According to ML-r²SCAN+rVV10, averaged at 300 K, ZnCdO2 (space group R-3m) has an avg. mh* of 1.2 m₀.
At the ML-r²SCAN level, Tl6Cu3Sb2O11 (space group P1) (remark: without LO-TO splitting) shows a top zone-centre optical mode of 691 1/cm.
At the ML-r²SCAN+U level, the (001) surface of HoMn2Fe23O30 (space group C2) (from the bulk band edges) (remark: 4f levels left out) shows an ionization potential (IP) of 4.6 eV.
At the ML-r²SCAN+rVV10 level, a fcc Ni (100)/hexagonal Ru (10-11) stack (remark: this method failed a lab check) shows a work of separation of 5.5 J m⁻².
According to ML-r²SCAN, the (010) surface of MgFeAl2 (space group Cmcm) has a work function φ of 3.5 eV.
At the ML-r²SCAN level, Nd4Ag2AuGa (space group R-3m) shows a ΔHf of -0.5 eV/atom.
According to ML-r²SCAN with HSE06 band edges, the Zn(Dy) defect in Dy2ZnTe4 (space group Pnma) (remark: further charges may be stable; 4f levels left out) has a trap level Et − Ev (0/-1) of 0.1 eV.
At the ML-r²SCAN+rVV10 level, a NiAs-type RhTe (10-10)/hexagonal ScTe (10-11) stack (remark: this method failed a lab check) shows a work of separation of 1.8 J m⁻².